Within ML-r2SCAN meta-GGA, SnAuF2 (#166) is found to have a resistivity times mean free path along best axis of 16.4 ×10⁻¹⁶ Ω m².